Calculated results with some random noise added

diamond-cubic Si, V_{Si}-mediated C_{Si} diffusion, charge state -1, unpaired electrons: 1
functional: approximate HSE
migration barrier in all three dimensions: 3.08 eV

cubic O3Y2 (space group Ia-3), complex of interstitial O and F incorporated on the O sublattice (O_{i}–F_{O})
functional: approximate HSE
remark: the host may rearrange around F_O–O_i(+2)
pair binding energy (Fermi level at the host's own trapped hole's level, positive = bound): -0.32 eV

zincite (OZn), complex of a vacancy on the Zn sublattice and S incorporated on the O sublattice (VZn–SO)
functional: approximate HSE
remark: S_O–v_Zn can rearrange into a lower defect
E(0/-2) - E_VBM: 1.11 eV

monoclinic HfO2, complex of Cu at an interstitial site and Al incorporated on the Hf sublattice (Cu_{i}–Al_{Hf})
functional: approximate HSE
E(+1/0) - E_VBM: 2.85 eV

HfZrO4 (hafnium zirconium oxide) (space group Pc), complex of Y incorporated on the Hf sublattice and N incorporated on the O sublattice (YHf–NO), ordered alloy
functional: approximate HSE
pair binding energy (N_{O}^•••• + Y_{Hf}′ ⇌ (N_{O}-Y_{Hf})^•••, positive = bound): 1.24 eV

wurtzite GaN, V_{N}-mediated O_{N} diffusion, charge state +2
functional: approximate r²SCAN
remark: The guest and the vacancy have formal charges of one sign, so they may repel, and be kept together only by the definition
migration energy for two-dimensional diffusion in the (0 0 1) plane: 4.41 eV

beta-N4Si3, complex of a vacancy on the N sublattice and Ti incorporated on the Si sublattice (VN–TiSi)
functional: approximate HSE
pair binding energy (Ti_{Si}^× + V_{N}^• ⇌ (Ti_{Si}-V_{N})^•, positive = bound): 1.26 eV

zinc-blende AsGa (space group F-43m), complex of H at an interstitial site and Mg incorporated on the Ga sublattice (H_{i}–Mg_{Ga})
functional: approximate HSE
E(0/-2) - E_VBM: 0.86 eV